Estimates, from a fitted model

For each compound: ML-estimated melting point [kelvin]; ML-estimated formation enthalpy [eV/atom]; ML-estimated thermal conductivity λ [W/(m K)]; ML-estimated θ_D [K]; ML-estimated atomic volume [Å³/atom]
LiScF4: 1102 -3.93 5.3 493 11.19
CaAu6: 1347 -0.29 75 177 18.83
AlLu: 1529 -0.45 17.0 262 22.3
Sc4SmS2: 1795 -1.34 4.90 349 21.7
CsAuBr4: 566 -0.88 0.391 97.2 35.5
TeBr: 477 -0.25 1.02 136 33.5
NaTeCN: 580 -0.12 1.96 163 23.8
Cd3SbCl3: 815 -0.86 0.74 166 28.7
Al3GaSb4: 1126 -0.25 16.1 289 28.8
Ca0.1Sr0.9F2: 1584 -4.22 4.08 384 15.87
Ni2CoAl: 1585 -0.36 65 444 11.52
K3GaO3 (C2/m, No. 12): 1188 -1.91 1.99 313 18.07
Al2SbAs: 1493 -0.41 23.2 335 25.6
CaAg5: 1145 -0.16 107 228 20.1
Nb3Ag6PO13: 1192 -1.78 0.70 251 13.32
Hf5Si4: 2583 -0.89 16.7 366 17.46
Cu2.05Mn0.833Zn0.147Sn0.99Se4: 1041 -0.46 2.11 224 23.6
YBi2F9: 973 -3.03 0.88 288 13.75
KTl2: 687 -0.17 10.7 118 33.3
Pd3IrCl9: 653 -0.64 2.95 169 22.7
Cs3MgBr5: 857 -2.05 0.443 128 38.9
Ir0.29Re0.71: 2943 -0.22 47.2 428 14.49
Co2O: 1550 -0.69 18.6 363 10.38
Ba1.724H2.447Cl0.99I0.01: 1100 -1.31 1.92 244 21.2
IF: 352 -0.87 1.21 138 25.2
GaH9C3: 293 -0.06 2.65 268 10.19
CuLiS: 1259 -0.90 2.14 399 14.47
Rh6C5: 1491 0.10 16.9 426 10.84
Al3Ge7W: 1093 -0.11 13.2 361 17.82
LaMg2Ag: 985 -0.24 18.9 236 24.7
MoF4 (Fdd2, No. 43): 660 -2.51 3.38 306 13.00
V2Ni: 1603 -0.12 12.1 437 12.85